Surrogate-model predictions

ML-estimated r²SCAN+rVV10 run on fcc Pt (111)/cubic V₃Si (110) finished: work of separation per unit area = 6.06 J/m²
ML-estimated r²SCAN+rVV10 run on tetragonal Hf₃Te₂ (001)/cubic ZnS (110) (remark: this method failed a lab check: work of separation) finished: work of separation per unit area = 0.34 J/m²
ML-estimated r²SCAN+rVV10 run on bcc Nb (110)/orthorhombic NiGe (001) finished: work of separation per unit area = 3.57 J/m²
ML-estimated r²SCAN+rVV10 run on orthorhombic MoO₃ (100)/antifluorite Na₂O (111) finished: work of separation per unit area = 0.65 J/m²
ML-estimated r²SCAN+rVV10 run on orthorhombic Ru₄Si₃ (001)/bcc Ta (110) finished: work of separation per unit area = 5.17 J/m²
ML-estimated r²SCAN+rVV10 run on hexagonal LaGa₂ (101̄1)/trigonal Li₂CeP₂ (0001) (remark: this method failed a lab check: work of separation) finished: work of separation per unit area = 1.03 J/m²
ML-estimated r²SCAN+rVV10 run on tetragonal Ti₅Si₄ (001)/cubic ZrRu (100) finished: work of separation per unit area = 4.87 J/m²
ML-estimated r²SCAN+rVV10 run on cubic CaSe (100)/tetragonal K₂MgH₄ (001) finished: work of separation per unit area = 0.54 J/m²
ML-estimated r²SCAN+rVV10 run on TiSi (001) with an AgMg (110) overlayer (remark: this method has passed no lab check, and failed one on pairs that react) finished: interface separation energy = 1.9 J/m²
ML-estimated r²SCAN+rVV10 run on P63/mmc Re(10-10) on P63/mmc Nb2AlC(0001) finished: work of separation per unit area = 5.88 J/m²
ML-estimated r²SCAN+rVV10 run on L12 Ni₃Si (110)/hexagonal MoSe₂ (0001) (remark: this method failed a lab check: work of separation) finished: work of separation per unit area = 1.65 J/m²
ML-estimated r²SCAN+rVV10 run on rhombohedral TlBiS₂ (101̄4)/chalcopyrite CuInTe₂ (110) finished: work of separation per unit area = 0.52 J/m²
ML-estimated r²SCAN+rVV10 run on P63/mmc AgAlO2(10-10) on Cmcm SnSe(111) finished: work of separation per unit area = 0.49 J/m²
ML-estimated r²SCAN+rVV10 run on cubic VN (100)/rock-salt NiO (100) (remark: this method failed a lab check: work of separation) finished: work of separation per unit area = 2.88 J/m²
ML-estimated r²SCAN+rVV10 run on orthorhombic PbBr₂ (100)/cubic BP (110) finished: work of separation per unit area = 0.44 J/m²
ML-estimated r²SCAN+rVV10 run on B2 TiTc (111)/trigonal CaZn₂P₂ (101̄1) (remark: this method failed a lab check: work of separation) finished: work of separation per unit area = 2.28 J/m²
ML-estimated r²SCAN+rVV10 run on Pm-3m TbZn(100) on Pm-3n V3Sb(111) finished: work of separation per unit area = 3.4 J/m²
ML-estimated r²SCAN+rVV10 run on fcc Pd (111)/tetragonal CoGa₃ (001) finished: work of separation per unit area = 3.82 J/m²
ML-estimated r²SCAN+rVV10 run on cubic YZn (100)/hexagonal Sr (0001) finished: work of separation per unit area = 1.67 J/m²
ML-estimated r²SCAN+rVV10 run on fcc Al (111)/cubic KMnF₃ (111) (remark: this method failed a lab check: work of separation) finished: work of separation per unit area = 1.13 J/m²
ML-estimated r²SCAN+rVV10 run on fcc Pt (111)/tetragonal CuAu (110) finished: work of separation per unit area = 3.51 J/m²
ML-estimated r²SCAN+rVV10 run on cubic Mo₃Ga (111)/fluorite-type PtIn₂ (111) finished: work of separation per unit area = 2.78 J/m²
ML-estimated r²SCAN+rVV10 run on In(101) on ZrO2(110) (polar orthorhombic hafnia structure) (remark: this method failed a lab check: a work of adhesion's change between two substrates) finished: interface separation energy = 0.82 J/m²
ML-estimated r²SCAN+rVV10 run on tetragonal Hf₅Te₄ (100)/cubic YIr₂ (110) finished: work of separation per unit area = 2.73 J/m²